ZrNi on InAlAs2(110) by ML-DFT-r2SCAN => interface energy 0.04 J/m²
Ta$_3$Hf/amorphous zirconia gate stack, with 7 O/nm² at the interface by ML-DFT-r2SCAN (remark: a learned potential made the glass; this method failed a lab check) => effective metal work function 3.74 eV
C$_{14}$H$_{18}$N$_2$O$_5$ (space group No. 2) by ML-r²SCAN+rVV10 => m$_e$* 7.5 m₀
K$_4$NaO$_{12}$Pu$_3$ (space group No. 1) by ML-DFT-r2SCAN => hole eff. mass 8.8 m₀
cubic cadmium sulfide (110)/Ca$_4$Sb$_2$O(001) stack by ML-r²SCAN+rVV10 with HSE06 band edges => ΔE$_v$ (CdS relative to Ca$_4$Sb$_2$O) -1.69 eV
HfLiS$_4$Y (space group No. 187) by ML-DFT-r2SCAN => clamped-ion dielectric permittivity ε(∞) 6.02
C7H4N2O2 (space group P212121), (101) surface by ML-r²SCAN+rVV10 => γ$_{surf}$ 0.16 J/m²
amorphous Sb16Se8S76 by ML-DFT-HSE06 (remark: a learned potential made the glass) => predicted electronic gap not counting tail states 2.21 eV
Na$_4$NpS$_8$Y$_3$ (space group No. 166), nitrogen-on-sulfur substitution, optimal growth conditions for forming the defect by ML-r²SCAN with HSE06 band edges (remark: further charges may be stable) => ΔH$_f$ (E$_F$ = E$_{VBM}$ + E$_g$/2) 1.36 eV
amorphous Ti$_{0.5}$Al$_{0.26}$Zr$_{0.24}$O$_{1.87}$ by ML-DFT-r2SCAN (remark: a learned potential made the glass) => static dielectric constant 21.8
α-chromium, isolated Sr solute atom by ML-DFT-r2SCAN => solution enthalpy referenced to the pure solute element 5.48 eV
LiCl·H$_2$O (space group No. 63), arsenic-on-oxygen substitution by ML-DD-RSH-CAM (remark: further charges may be stable) => trap level E$_t$ − E$_v$ (0/-) 5.49 eV
Ca3PtSb2 (space group Pnma), Pt vacancy, in the growth that favours it most by ML-r²SCAN with HSE06 band edges (remark: further charges may be stable) => ΔH$_f$ (E$_F$ = E$_{VBM}$ + E$_g$/2) 0.43 eV
Ir$_2$O$_6$Si (space group No. 58) by ML-DFT-r2SCAN => shear modulus G 131 GPa
amorphous Zr$_{0.73}$Sc$_{0.2}$Bi$_{0.07}$O$_{1.87}$ by ML-r²SCAN+rVV10 (remark: a learned potential made the glass) => per-atom formation energy -3.56 eV atom⁻¹
Bi$_{18}$Ho$_2$Na$_3$Sr (space group No. 225) by ML-r²SCAN+rVV10 => enthalpy of formation -0.30 eV atom⁻¹
calcium (space group No. 194), isolated Mn solute atom by ML-DFT-r2SCAN => solution enthalpy referenced to the pure solute element 0.71 eV
CoGe$_2$V$_2$ (space group No. 149), (0001) surface by an ML model of the study of adsorption in HSE06 (starting from r²SCAN's structures) => oxygen adsorption energy calculated with the HSE06 hybrid functional -1.01 eV
AsFeHO$_4$ (space group No. 62) by ML-r²SCAN+U and HSE06 => static dielectric constant κ 8.2
magnesium aluminate (110) contacted by ScPt$_3$(100) by ML-r²SCAN+rVV10 with HSE06 band edges (remark: this method failed a lab check) => n-type barrier height 3.54 eV
silver(111)/bixbyite-type yttrium oxide (110) stack by ML-r²SCAN+rVV10 with HSE06 band edges => n-type barrier height 2.78 eV
BeCl$_{10}$HP$_3$ (space group No. 71) by ML-r²SCAN+rVV10 => shear modulus G 4.9 GPa
amorphous scandium lanthanum oxynitride (Sc$_{0.53}$La$_{0.47}$O$_{0.766}$N$_{0.49}$) by ML-r²SCAN+rVV10 (remark: a learned potential made the glass) => per-atom formation energy -2.87 eV atom⁻¹
Ag (space group P63/mmc), dilute Ba solute by ML-DFT-r2SCAN => solution enthalpy referenced to the pure solute element 0.87 eV
interface of potassium tantalate with La$_{0.5}$Bi$_{0.5}$ScO$_3$ (substrate: KTaO$_3$(001)) by an ML model of a dielectric-dependent hybrid + SOC (remark: this method failed a lab check) => ΔE$_c$ (La$_{0.5}$Bi$_{0.5}$ScO$_3$ relative to KTaO$_3$) 1.03 eV
Li$_2$Si$_2$Y (space group No. 139) by ML-DFT-r2SCAN (remark: without LO-TO splitting) => ω$_{max}$(Γ) 526 cm⁻¹
KTa0.25Sb0.75O3/CaZrO3 on SrTiO3(001) by an ML model of a dielectric-dependent hybrid + SOC (remark: this method failed a lab check) => ΔE$_v$ (KTa$_{0.25}$Sb$_{0.75}$O$_3$ relative to CaZrO$_3$) -0.43 eV
BeCr$_2$Te$_4$ (space group No. 12) by ML-DFT-r2SCAN => enthalpy of formation -0.38 eV atom⁻¹
gallium selenide monolayer/palladium(100) by ML-r²SCAN+rVV10 => unrelaxed work of separation W$_{sep}$ 1.25 J/m²
amorphous Se$_{0.86}$As$_{0.14}$ by ML-DFT-HSE06 (remark: a learned potential made the glass) => predicted electronic gap not counting tail states 2.17 eV
AgAuBi$_3$Cl$_{12}$Cu (space group No. 2) by ML-DFT-r2SCAN => bulk modulus B$_0$ 15.0 GPa
Bi$_4$Ge$_3$O$_{24}$Zr$_6$ (space group No. 58) by ML-DFT-r2SCAN => static dielectric constant κ 26.8